Crystal, Space group, Theory, Result
Pd4Pt3Al, P4/mmm, ML-r²SCAN, longitudinal sound velocity 4.50 km/s
MgAu₅Al, "P4/mmm, No. 123", ML-r²SCAN, ε_2^inter(5 eV) 4.20
RbReO₄, "Pnma, No. 62", ML-r²SCAN + SOC, r2SCAN-calculated gap including spin-orbit effects 4.86 eV
ordered Sr₀.₇₅Ca₀.₂₅TiGa₂Pd, "I-4m2, No. 119", ML-r²SCAN, ε_2^inter(0.5 eV) 44.2